Machine-learning estimates for real and hypothetical materials.

* Li₄ZnGa₂ (R3m): ML-r2SCAN, quasi-harmonic to first order mean linear thermal expansion at 300 K by r2SCAN 29.6 10⁻⁶/K
* MgCr₂Cu (R3m): ML-r2SCAN mean linear thermal expansion at 300 K 15.6 ppm/K